Crystal; Method; Remark; Result
monoclinic SrNb2O6(011)/rhombohedral RbLuSe2(10-14) heterojunction; ML-r2SCAN+rVV10 with HSE06 band edges; -; barrier height for holes going from SrNb2O6 to RbLuSe2 -2.85 eV
tetragonal ScVO4(101)/orthorhombic TlI(001) heterojunction; ML-r2SCAN+rVV10 with HSE06 band edges; -; barrier height for holes going from ScVO4 to TlI -2.34 eV
thortveitite-type In2Si2O7(110)/orthorhombic Si2N2O(110) heterojunction; ML-r2SCAN+rVV10 with HSE06 band edges; -; barrier height for holes going from In2Si2O7 to Si2N2O -1.59 eV
cubic SrF2(111)/tetragonal BaTiO3(100) heterojunction, lattice match 4; ML-r2SCAN+rVV10 with HSE06 band edges; -; barrier height for holes going from SrF2 to BaTiO3 -2.76 eV
cubic NaCl(110)/rhombohedral BaSiF6(10-10) heterojunction; ML-r2SCAN+rVV10 with HSE06 band edges; -; barrier height for holes going from NaCl to BaSiF6 2.76 eV
cubic GaP(110)/cubic PbTe(110) heterojunction; ML-r2SCAN+rVV10 with HSE06 band edges; -; barrier height for holes going from GaP to PbTe -0.23 eV
cubic BaSnO3(110)/tetragonal CdZnTe2(100) [zincblende (110)] heterojunction, lattice match 2; ML-r2SCAN+rVV10 with HSE06 band edges; -; barrier height for holes going from BaSnO3 to CdZnTe2 -2.61 eV
orthorhombic GeSe(100)/orthorhombic K2PtS2(011) heterojunction; ML-r2SCAN+rVV10 with HSE06 band edges; -; barrier height for holes going from GeSe to K2PtS2 -0.15 eV
B1 NaI(100)/cuprite Cu2O(110) heterojunction; ML-r2SCAN+rVV10 with HSE06 band edges; -; barrier height for holes going from NaI to Cu2O -1.60 eV
cubic CaS(100)/cubic Rb2O(111) heterojunction; ML-r2SCAN+rVV10 with HSE06 band edges; -; barrier height for holes going from CaS to Rb2O -2.34 eV
rhombohedral RbSmS2(10-11)/trigonal MgBr2(0001) heterojunction, lattice match 2; ML-r2SCAN+rVV10 with HSE06 band edges; 4f levels left out; barrier height for holes going from RbSmS2 to MgBr2 2.89 eV
trigonal Ge2As2Te5(0001)/cubic MgRh2O4(100) heterojunction; ML-r2SCAN+rVV10 with HSE06 band edges; -; barrier height for holes going from Ge2As2Te5 to MgRh2O4 1.10 eV
cubic Cu3TaS4(110)/rhombohedral Al2O3(01-12) heterojunction, lattice match 2; ML-r2SCAN+rVV10 with HSE06 band edges; -; barrier height for holes going from Cu3TaS4 to Al2O3 2.80 eV
Fm-3m K2S(111) on I-42d CuBSe2(103); ML-r2SCAN+rVV10 with HSE06 band edges; -; barrier height for holes going from K2S to CuBSe2 0.30 eV
cubic BaS(100)/1:2 ordered perovskite Ba3MgNb2O9(0001) heterojunction; ML-r2SCAN+rVV10 with HSE06 band edges; -; barrier height for holes going from BaS to Ba3MgNb2O9 1.56 eV
cubic Cu3TaSe4(110)/perovskite GdScO3(001) heterojunction, lattice match 2; ML-r2SCAN+rVV10 with HSE06 band edges; 4f levels left out; barrier height for holes going from Cu3TaSe4 to GdScO3 1.45 eV
cubic ZnSe2(100)/cubic Rb2Te(111) heterojunction; ML-r2SCAN+rVV10 with HSE06 band edges; -; barrier height for holes going from ZnSe2 to Rb2Te -0.56 eV
monoclinic InNbO4(110)/orthorhombic GdAlO3(001) heterojunction; ML-r2SCAN+rVV10 with HSE06 band edges; 4f levels left out; barrier height for holes going from InNbO4 to GdAlO3 -0.43 eV
tetragonal CuBSe2(110)/cubic BaSnO3(110) heterojunction; ML-r2SCAN+rVV10 with HSE06 band edges; -; barrier height for holes going from CuBSe2 to BaSnO3 2.63 eV
orthorhombic AlTaO4(010)/rhombohedral Fe2O3(0001) heterojunction; ML-r2SCAN+rVV10 with HSE06 band edges; -; barrier height for holes going from AlTaO4 to Fe2O3 -0.83 eV
R-3m Bi2Te3(0001) on P63/mmc Li3As(0001); ML-r2SCAN+rVV10 with HSE06 band edges; -; barrier height for holes going from Bi2Te3 to Li3As -0.87 eV
tetragonal ScVO4(101)/hexagonal GaN(11-20) heterojunction; ML-r2SCAN+rVV10 with HSE06 band edges; -; barrier height for holes going from ScVO4 to GaN -1.90 eV
Fm-3m BaSe(100) on Fddd Ag2SO4(001); ML-r2SCAN+rVV10 with HSE06 band edges; -; barrier height for holes going from BaSe to Ag2SO4 1.10 eV
cubic Cs2TeBr6(111)/tetragonal ZnF2(100) heterojunction, lattice match 2; ML-r2SCAN+rVV10 with HSE06 band edges; -; barrier height for holes going from Cs2TeBr6 to ZnF2 3.40 eV
trigonal InSiTe3(0001)/orthorhombic OsAs2(010) heterojunction; ML-r2SCAN+rVV10 with HSE06 band edges; -; barrier height for holes going from InSiTe3 to OsAs2 0.31 eV
tetragonal BaSrTi2O6(110) [perovskite (100)]/orthorhombic PbBr2(001) heterojunction; ML-r2SCAN+rVV10 with HSE06 band edges; -; barrier height for holes going from BaSrTi2O6 to PbBr2 -0.54 eV
rhombohedral Al4C3(0001)/α-Cr2O3(01-12) heterojunction; ML-r2SCAN+rVV10 with HSE06 band edges; -; barrier height for holes going from Al4C3 to Cr2O3 1.73 eV
orthorhombic BaI2(100)/monoclinic BiVO4(010) heterojunction; ML-r2SCAN+rVV10 with HSE06 band edges; -; barrier height for holes going from BaI2 to BiVO4 1.36 eV
I4/mmm Ca4Bi2O(001) on Fd-3m Y2Ti2O7(100); ML-r2SCAN+rVV10 with HSE06 band edges; -; barrier height for holes going from Ca4Bi2O to Y2Ti2O7 4.18 eV
P-4m2 InGaAs2(100) [zincblende (110)] on Pm-3m ScF3(110), fit 2; ML-r2SCAN+rVV10 with HSE06 band edges; -; barrier height for holes going from InGaAs2 to ScF3 6.14 eV
P-4m2 InGaP2(112) [zincblende (110)] on P-3m1 Ge2Sb2Te5(0001); ML-r2SCAN+rVV10 with HSE06 band edges; -; barrier height for holes going from InGaP2 to Ge2Sb2Te5 -0.44 eV
P4/nmm PrOI(001) on Fm-3m NiO(100); ML-r2SCAN+rVV10 with HSE06 band edges; 4f levels left out; barrier height for holes going from PrOI to NiO -1.36 eV